the interface of AgNbO3 with PbSnO3 (substrate: Ba0.5Pb0.5TiO3(001)) was studied in an ML model of a dielectric-dependent hybrid+SOC (remark: this method failed a lab check), where its CBM of the second layer relative to the first layer equals 0.67 eV.
Within an ML model of a dielectric-dependent hybrid+SOC, β-Al0.75In0.5Ga0.75O3/β-In0.25Ga1.75O3 on β-Al1.5In0.5O3(001) (remark: this method failed a lab check) is found to have a CBM of the second layer relative to the first layer of -0.20 eV.
the interface of PbHfO3 with YLuO3 (substrate: BaSn0.5Ti0.5O3(001)) was studied in an ML model of a dielectric-dependent hybrid+SOC (remark: this method failed a lab check), where its CBM of the second layer relative to the first layer equals 2.94 eV.
Within an ML model of a dielectric-dependent hybrid+SOC, the interface of Sr0.5Ca0.5SnO3 with K0.5Na0.5NbO3 (substrate: KTa0.5Nb0.5O3(001)) (remark: this method failed a lab check) is found to have a CBM of the second layer relative to the first layer of -0.98 eV.
Within an ML model of a dielectric-dependent hybrid+SOC, the interface of Sr0.5Ca0.5Zr0.5Ti0.5O3 with K0.5Na0.5TaO3 (substrate: Sr0.5Pb0.5Hf0.5Sn0.5O3(001)) (remark: this method failed a lab check) is found to have a CBM of the second layer relative to the first layer of -0.64 eV.
Within an ML model of a dielectric-dependent hybrid+SOC, the interface of SrZr0.75Hf0.25O3 with LaAlO3 (substrate: SrTiO3(001)) (remark: this method failed a lab check) is found to have a CBM of the second layer relative to the first layer of -0.17 eV.
the interface of β-(In0.25Ga0.75)2O3 with β-Al0.5In0.25Ga1.25O3 (substrate: β-Al0.75In0.5Ga0.75O3(001)) was studied in an ML model of a dielectric-dependent hybrid+SOC (remark: this method failed a lab check), where its CBM of the second layer relative to the first layer equals 0.46 eV.
the interface of PbHfO3 with BaSn0.5Ge0.5O3 (substrate: SrTiO3(001)) was studied in an ML model of a dielectric-dependent hybrid+SOC (remark: this method failed a lab check), where its CBM of the second layer relative to the first layer equals -2.16 eV.